Machine-learning estimates, not calculations

[ML-estimated HSE06] baddeleyite-type HfO2, I_O-In_Hf pair: pair binding energy for a Fermi level at the conduction band's bottom = 0.71 eV